The numbers that follow are not calculations or measurements: all are machine-learned estimates of what the specified method would give. Some random noise has been added.

For the binding energy (neutral pair relative to its separate neutral parts, positive if bound) of an interstitial Hf atom immediately neighbouring Sc substituting for B in bulk hexagonal BN, ML-estimated HSE06 yields about 2.4 eV.
What does ML-estimated HSE06 give for the total cluster binding energy of the NAlV complex in Ge (Fd-3m) (remark: all defects neutral)? about 2.3 eV.
This section concerns germanium containing W at an interstitial site attached to a vacant site bordered by two Sn in substitutional positions, whose capture energy (drop in energy on adding one neutral interstitial to the neutral cluster) in ML-estimated HSE06 is 2.8 eV.
In this work, the interfacial segregation energy (energy at the preferred interface site, taking the semiconductor interior as zero) for W at an interstitial site at the La/SiGe(110) interface (remark: an idealized interface) at the ML-estimated r2SCAN level is about -2.39 eV.
The neutral binding energy (referenced to the two isolated neutral defects, positive if pairing is favoured) for the nearest-neighbour pair of a single Ag interstitial and one Fe atom in place of a host Si atom in SiGe (F-43m), according to ML-estimated HSE06, is about 1.72 eV.
The ML-estimated HSE06 data give the defect-pair binding energy (all species neutral, positive for attraction) for the S_O substitutional defect as a nearest neighbour of interstitial Al in α-Al2O3 as 0.1 eV.
Property: neutral-pair binding energy; system: one S atom in an interstitial position as a nearest neighbour of the P_Sb substitutional defect in GaSb (F-43m); ML-estimated HSE06 value: about 0.9 eV.
For the impurity-modified work of separation for the interface between Co(0001) and CeO2(111) (fluorite structure) containing an amount of O equivalent to 0.14 ML (remark: not checked against measurements), the ML-estimated r2SCAN value is 1.61 J/m2.
As for monolayer WSe2 containing a single Na atom replacing W and substitutional Be on the W site as nearest neighbours, the neutral binding energy (referenced to the two isolated neutral defects, positive if pairing is favoured) with ML-estimated HSE06 comes out at about 0.7 eV.
Turning to a single La atom replacing Ge as a nearest neighbour of the B_i defect in germanium, the ML-estimated HSE06 binding energy (drop in energy from two distant neutral defects to one neutral pair) amounts to 2.7 eV.
Next is Li occupying one W site adjacent to the Li-on-W substitution in monolayer WSe2, where ML-estimated HSE06 puts the defect binding energy (pair and separate parts all uncharged, positive means bound) at about 0.67 eV.
ML-estimated HSE06 predicts the neutral-pair binding energy (positive when the pair is more stable than its separate neutral parts) for Li on a host lattice site immediately neighbouring a single Ta atom replacing Si in Si (Fd-3m) to be 3.39 eV.
When the first-neighbour pair formed by the Sb_S substitutional defect and the Zr_i defect in bulk 2H-MoS2 is treated with ML-estimated HSE06, the binding energy (cost of moving the two defects far apart, all species neutral) is 0.58 eV.
ML-estimated r2SCAN puts the interfacial work of separation for the Nb(110)-on-B-ended Ta2B(001) (CuAl2 structure) interface carrying 1 ML of C (remark: not checked against measurements) at about 3.4 J/m2.
Checked the ML-estimated HSE06 incremental interstitial binding energy for the complex formed when a single Cl interstitial joins a monovacancy with three Se substituted in its first shell in germanium (remark: all defects neutral) and got 3.0 eV.
Modelling the Sr_B substitutional defect immediately neighbouring an extra Cl atom between lattice sites in BN (P63/mmc) with ML-estimated HSE06, one finds that the defect-pair binding energy (all species neutral, positive for attraction) is 1.52 eV.
Estimated pair binding energy (energy of the isolated neutral defects minus that of the neutral pair) for a pair of adjacent defects in Ge (Fd-3m) comprising Mn at a site normally held by Ge and Cr substituting for Ge (ML-estimated HSE06): 2.1 eV.
With ML-estimated HSE06, the defect-defect binding energy for substitutional Br and an interstitial Zn atom on neighbouring sites in germanium (remark: all defects neutral) is 2.8 eV.
